Surrogate-model predictions

ML-HSE06 gives the Be_Si-Cu_i pair in 4H-SiC (P63mc) an association energy for Be_Si(-1) + Cu_i(+1) → Be_Si–Cu_i(0) of 1.7 eV.